Surrogate-model predictions

surrogate HSE06 predicts that a complex of substitutional Sr on the Si site and one N atom in an interstitial position at nearest-neighbour separation in 4H-SiC has an energy lowering upon pairing, Sr_Si(0) + N_i(0) → Sr_Si–N_i(0) of 1.72 eV.

estimated HSE06 predicts that a nearest-neighbor pair of the O vacancy and Y replacing a Si atom in orthorhombic Si2N2O has a binding energy (positive if they attract) (Fermi level at mid-gap) of 1.2 eV.

estimated HSE06 gives the first-neighbour pair formed by one Ga atom in an interstitial position and an extra Li atom between lattice sites in alpha-GaN a neutral binding energy of 0.39 eV.

ML-predicted HSE06 gives Te substituting for O and one Be atom in place of a host In atom on neighbouring sites in InGaZnO4 (P2/m) (an ordered alloy) a defect-pair binding energy for Be_In(-1) + Te_O(0) → Be_In–Te_O(-1) of 0.95 eV.

surrogate HSE06 predicts that Cu on Zr's site next to interstitial Fe in monoclinic ZrO2 (P21/c) has a fixed-charge binding energy (q = -3) of 0.92 eV.

surrogate HSE06 gives Li on the Al sublattice paired with N on the O sublattice at nearest-neighbour distance in α-Al2O3 (R-3c) a binding energy (positive if they attract) (Fermi level at mid-gap) of -1.01 eV.

ML-estimated HSE06 gives a nearest-neighbor pair of Nb on the W site and substitutional Mo on the W sublattice in 2H-WSe2 (P63/mmc) a binding energy evaluated at the valence band's top of -0.17 eV.

ML-estimated HSE06 predicts that a vacancy of Se next to interstitial F in zinc-blende ZnSe has a binding energy (positive if they attract) (v_Se(0) + F_i(-1) → v_Se–F_i(-1)) of 0.82 eV.

estimated HSE06 predicts that interstitial C next to interstitial Co in diamond has a binding energy (positive if they attract) (Fermi level at the conduction band's bottom) of 4.21 eV.

estimated HSE06 predicts that the F_i defect in the first coordination shell of Sn on the Hf sublattice in HfO2 (Pca21) has a binding energy of the -3 complex of 0.3 eV.

ML-estimated HSE06 gives Al replacing a Si atom paired with Y at a Si site in alpha-quartz SiO2 (P3221) a fixed-charge binding energy for Al_Si(+1) + Y_Si(+1) → Al_Si–Y_Si(+2) of 1.41 eV.

surrogate HSE06 predicts that the nearest-neighbour pair of the Ga-on-Si substitution and the V_Si defect in zircon, ZrSiO4 has a binding energy (positive if they attract) (Ga_Si(+1) + v_Si(0) → Ga_Si–v_Si(+1)) of 1.05 eV.